S6I2Br4O9 in No. 2
functional: ML-r²SCAN+rVV10
me*: 3.5 m0